Estimates for ideal, clean interfaces

At the ML-r2SCAN+rVV10 level, a hexagonal Zn (0001)/cubic TaC (100) stack shows a work of separation (WoS) of 1.5 J/m2.

According to ML-r2SCAN+rVV10, an orthorhombic GdScO3 (100)/orthorhombic Bi2S3 (100) stack has a work of separation (WoS) of 0.7 J/m2.

According to ML-r2SCAN+rVV10, Bi (0001) on TaB (111) (remark: this method has passed no lab check, and failed one on pairs that react) has an interfacial cleavage energy of 1.2 J/m2.

According to ML-r2SCAN+rVV10, a cubic LaRu2 (111)/trirutile ZnSb2O6 (101) stack (remark: this method failed a lab check: work of separation) has a work of separation (WoS) of 3 J/m2.

According to ML-r2SCAN+rVV10, P-3m1 CaMg2N2(10-11) on Fm-3m KI(100) has a work of separation (WoS) of 0.3 J/m2.

According to ML-r2SCAN+rVV10, a tetragonal Nb5Se4 (110)/monoclinic Pt3Si (11-1) stack has a work of separation (WoS) of 1.9 J/m2.

According to ML-r2SCAN+rVV10, a tetragonal TiH2 (101)/hexagonal TaSi2 (0001) stack has a work of separation (WoS) of 2.9 J/m2.

According to ML-r2SCAN+rVV10, Fm-3m ZrC(100) on P63mc GaN(10-10) (remark: this method failed a lab check: work of separation) has a work of separation (WoS) of 1.9 J/m2.

At the ML-r2SCAN+rVV10 level, a CsCl-type TbMg (110)/hexagonal Nb3Te4 (10-10) stack shows a work of separation (WoS) of 1.9 J/m2.

At the ML-r2SCAN+rVV10 level, a cubic NbN (100)/cubic Li2Te (111) stack (remark: this method failed a lab check: work of separation) shows a work of separation (WoS) of 0.7 J/m2.

At the ML-r2SCAN+rVV10 level, R-3m KHoS2(0001) on Fm-3m Rb2PtCl6(111) shows a work of separation (WoS) of 0.4 J/m2.

At the ML-r2SCAN+rVV10 level, a tetragonal Ni2B (101)/cubic ZrRu (100) stack shows a work of separation (WoS) of 4.8 J/m2.

According to ML-r2SCAN+rVV10, a cubic TiN (100)/orthorhombic FeAl3Si2 (100) stack has a work of separation (WoS) of 1.5 J/m2.

According to ML-r2SCAN+rVV10, a cubic ZrRu (110)/orthorhombic Bi2SiO5 (100) stack (remark: this method failed a lab check: work of separation) has a work of separation (WoS) of 3.6 J/m2.

According to ML-r2SCAN+rVV10, an orthorhombic PrScO3 (100)/orthorhombic Sb2S3 (100) stack has a work of separation (WoS) of 0.7 J/m2.

At the ML-r2SCAN+rVV10 level, an A15 Nb3Te (100)/cubic PbTe (100) stack (remark: this method failed a lab check: work of separation) shows a work of separation (WoS) of 1.8 J/m2.

At the ML-r2SCAN+rVV10 level, a cubic Cu3Au (111)/ilmenite-type CaSnO3 (0001) stack (remark: this method failed a lab check: work of separation) shows a work of separation (WoS) of 0.8 J/m2.

At the ML-r2SCAN+rVV10 level, a cubic ZrMo2 (110)/orthorhombic Si2N2O (100) stack (remark: this method failed a lab check: work of separation) shows a work of separation (WoS) of 3.7 J/m2.

According to ML-r2SCAN+rVV10, P63/mmc V2AlC(0001) on P4/mmm K2PtCl4(001) (remark: this method failed a lab check: work of separation) has a work of separation (WoS) of 0.3 J/m2.

At the ML-r2SCAN+rVV10 level, P6/mmm NbB2(0001) on R-3m NaTmS2(10-14) (remark: this method failed a lab check: work of separation) shows a work of separation (WoS) of 2 J/m2.

At the ML-r2SCAN+rVV10 level, a tetragonal CrO2 (101)/bct In (110) stack shows a work of separation (WoS) of 1.6 J/m2.

According to ML-r2SCAN+rVV10, Ir(001) on SiC(110) (zinc blende structure) (remark: this method failed its lab check) has an interfacial cleavage energy of 4.4 J/m2.

According to ML-r2SCAN+rVV10, an α-Al (111)/orthorhombic AgCu2PS4 (010) stack (remark: this method failed a lab check: work of separation) has a work of separation (WoS) of 0.8 J/m2.

At the ML-r2SCAN+rVV10 level, Pm-3m TiTc(100) on Pm-3m ScF3(100) (remark: this method failed a lab check: work of separation) shows a work of separation (WoS) of 0.6 J/m2.